Surrogate-model predictions

Calculations on cubic SrS(100) with a hexagonal TaB2(10-12) overlayer with ML-predicted r2SCAN+rVV10 (remark: this method failed a lab check: work of separation) yield a work of separation of 1.4 J/m².

With ML-predicted r2SCAN+rVV10, we obtain for Pm-3m TiRe(100) on P63/mmc Ru2B3(10-12) a work of separation of 5.5 J/m².

With ML-predicted r2SCAN+rVV10, we obtain for P4132 Ta3Al2C(100) on R-3c AlF3(01-12) (remark: this method failed a lab check: work of separation) a work of separation of 1.1 J/m².

Calculations on orthorhombic Zr3AlN(021) with a cubic NdCd(100) overlayer with ML-predicted r2SCAN+rVV10 yield a work of separation of 2.7 J/m².

With ML-predicted r2SCAN+rVV10, we obtain for P212121 BaGeO3(001) on Cmc21 Mg2PN3(100) a work of separation of 1.2 J/m².

Calculations on orthorhombic SnS(100) with a cubic AlSb(111)B overlayer with ML-predicted r2SCAN+rVV10 yield a work of separation of 0.6 J/m².

With ML-predicted r2SCAN+rVV10, we obtain for I4/mmm Ba2ZrO4(110) on P4/n SrBr2(110) a work of separation of 0.8 J/m².

With ML-predicted r2SCAN+rVV10, we obtain for tetragonal Nb3B2(111) with a hexagonal MoC(10-10) overlayer a work of separation of 5.2 J/m².

With ML-predicted r2SCAN+rVV10, we obtain for hexagonal TaB2(0001) with a tetragonal La2BiO2(103) overlayer a work of separation of 2.1 J/m².

Calculations on Pbca ZnAs(100) on F-43m BN(110) with ML-predicted r2SCAN+rVV10 yield a work of separation of 0.5 J/m².

Calculations on Pm-3m Ti3InN(110) on Im-3m Ta(100) with ML-predicted r2SCAN+rVV10 yield a work of separation of 4.5 J/m².

Calculations on P4/mmm CuAu(001) on I4/mcm Ta2Si(112) with ML-predicted r2SCAN+rVV10 yield a work of separation of 4.1 J/m².

Calculations on hexagonal NbSe2(0001) with a W(111) [Im-3m] overlayer with ML-predicted r2SCAN+rVV10 yield a work of separation of 2.2 J/m².

Calculations on orthorhombic BaH2(100) with a monoclinic Ni3Sn4(100) overlayer with ML-predicted r2SCAN+rVV10 (remark: this method failed a lab check: work of separation) yield a work of separation of 1.8 J/m².

With ML-predicted r2SCAN+rVV10, we obtain for cubic Ti2C(110) with a tetragonal Nb5Te4(100) overlayer a work of separation of 2.3 J/m².

Calculations on Sr(111)/MoN(0001) (δ-MoN structure) with ML-predicted r2SCAN+rVV10 (remark: this method has passed no lab check, and failed one on pairs that react) yield a work of separation of 2.8 J/m².

With ML-predicted r2SCAN+rVV10, we obtain for orthorhombic SrZrO3(010) with a monoclinic BiSe2(100) overlayer a work of separation of 0.8 J/m².

With ML-predicted r2SCAN+rVV10, we obtain for F-43m ScAuSn(100) on Pmn21 Te2SO7(010) a work of separation of 0.8 J/m².

With ML-predicted r2SCAN+rVV10, we obtain for TiAl(101)/Al2SiO5(101) (andalusite structure) (remark: this method failed a lab check: a work of adhesion's change between two substrates) a work of separation of 1.2 J/m².

With ML-predicted r2SCAN+rVV10, we obtain for I4/mcm Hf2Ge(112) on I4/mmm TiAl3(001) a work of separation of 3.1 J/m².

Calculations on rhombohedral Y6WO12(01-12) with an orthorhombic CuSe2(001) overlayer with ML-predicted r2SCAN+rVV10 (remark: this method failed a lab check: work of separation) yield a work of separation of 0.8 J/m².

With ML-predicted r2SCAN+rVV10, we obtain for cubic LaBi(100) with a hexagonal SrPd5(0001) overlayer a work of separation of 2.5 J/m².

Calculations on P4/mmm BaNb4O6(100) on F-43m VFeSb(100) with ML-predicted r2SCAN+rVV10 (remark: this method failed a lab check: work of separation) yield a work of separation of 2.8 J/m².

With ML-predicted r2SCAN+rVV10, we obtain for tetragonal Ti3Ge(101) with a hexagonal Hf2S(10-10) overlayer a work of separation of 3.2 J/m².

Calculations on Pm-3m FeRh(100) on Fm-3m Ba2MgWO6(100) with ML-predicted r2SCAN+rVV10 (remark: this method failed a lab check: work of separation) yield a work of separation of 3.7 J/m².

With ML-predicted r2SCAN+rVV10, we obtain for cubic BeSe(110) with a cubic NiSi2(110) overlayer (remark: this method failed a lab check: work of separation) a work of separation of 0.6 J/m².

Calculations on P63/mmc La(0001) on R-3m PtTe(0001) with ML-predicted r2SCAN+rVV10 yield a work of separation of 2.2 J/m².

Calculations on cubic ScAl3(111) with an orthorhombic Ni3B(010) overlayer with ML-predicted r2SCAN+rVV10 yield a work of separation of 4.6 J/m².

With ML-predicted r2SCAN+rVV10, we obtain for hexagonal Dy(0001) with a cubic DyH2(110) overlayer a work of separation of 1.6 J/m².

With ML-predicted r2SCAN+rVV10, we obtain for hexagonal WN(10-12) with a hexagonal TaSi2(0001) overlayer a work of separation of 4.4 J/m².

Calculations on I4/mcm V5Si3(100) on I4/mmm In(001) with ML-predicted r2SCAN+rVV10 yield a work of separation of 2.9 J/m².

With ML-predicted r2SCAN+rVV10, we obtain for orthorhombic CdP2(100) with a cubic ThTe(110) overlayer (remark: this method failed a lab check: work of separation) a work of separation of 1.2 J/m².